CrO3 (Pna21); ML-DFT-r2SCAN; cohesive energy 4.6 eV/atom
Te2Ni6B (Fm-3m); ML-DFT-r2SCAN; cohesive energy 4.3 eV/atom
Ni3PdCu (C2/m); ML-DFT-r2SCAN; cohesive energy 4.4 eV/atom
Ru8Pt8Rh7Au (Cmmm); ML-DFT-r2SCAN; cohesive energy 5.7 eV/atom
AuGeTe4 (C2/m); ML-DFT-r2SCAN; cohesive energy 2.8 eV/atom
AcLaAg2Te2O2 (P4/nmm); ML-DFT-r2SCAN; cohesive energy 5.1 eV/atom
RbSrNbO4 (P21/m); ML-r²SCAN+rVV10; cohesive energy 5.8 eV/atom
La5C (P-6m2); ML-DFT-r2SCAN; cohesive energy 4.6 eV/atom
RuZn2Al (P4/mmm); ML-DFT-r2SCAN; cohesive energy 3.5 eV/atom
TiNb9Ga6Ni8 (P63/mmc); ML-DFT-r2SCAN; cohesive energy 5.3 eV/atom
Y6Al9Zn8Pt4 (Cmce); ML-DFT-r2SCAN; cohesive energy 4.1 eV/atom
Y8ZrIn3 (P63mc); ML-DFT-r2SCAN; cohesive energy 4.2 eV/atom
Y7Fe3Ni8 (P6/mmm); ML-DFT-r2SCAN; cohesive energy 4.7 eV/atom
Cs2Ag2SiTe4 (Ibam); ML-r²SCAN+rVV10; cohesive energy 3.1 eV/atom
InRu2CF3 (P2/c); ML-r²SCAN+rVV10; cohesive energy 5.0 eV/atom
SrRh2Zn (Pmma); ML-DFT-r2SCAN; cohesive energy 3.9 eV/atom
LaScNi2Ge2 (P-3m1); ML-DFT-r2SCAN; cohesive energy 5.0 eV/atom
CaFeMg3 (P21/m); ML-DFT-r2SCAN; cohesive energy 2.3 eV/atom
Sc3Ni8Hg (R3m); ML-r²SCAN+rVV10; cohesive energy 4.8 eV/atom
Sc3O4F (Cc); ML-DFT-r2SCAN; cohesive energy 6.9 eV/atom
AcMo6Te8 (R-3); ML-DFT-r2SCAN; cohesive energy 4.3 eV/atom
RbSUO6(NO3) (P21/c); ML-DFT-r2SCAN; cohesive energy 5.0 eV/atom
Mg2Al2Te2S3 (P-3m1); ML-r²SCAN+rVV10; cohesive energy 4.0 eV/atom
La2Rh2Cu (Immm); ML-DFT-r2SCAN; cohesive energy 5.1 eV/atom
Ag10Si3S11 (P-1); ML-DFT-r2SCAN; cohesive energy 3.6 eV/atom
CoTiRhF6 (P42nm); ML-DFT-r2SCAN; cohesive energy 4.7 eV/atom
PrTi8Ga4Fe6 (F-43m); ML-DFT-r2SCAN; cohesive energy 4.5 eV/atom
Rb3Tm3ThSe8 (P-421m); ML-r²SCAN+rVV10; cohesive energy 5.0 eV/atom
Ba2GeAsP (P21/m); ML-r²SCAN+rVV10; cohesive energy 4.0 eV/atom
Ni3PN (Cmcm); ML-DFT-r2SCAN; cohesive energy 4.6 eV/atom
Ir2GaAl (P4/mmm); ML-DFT-r2SCAN; cohesive energy 5.9 eV/atom
Mg3Ga2S6 (Pc); ML-DFT-r2SCAN; cohesive energy 3.9 eV/atom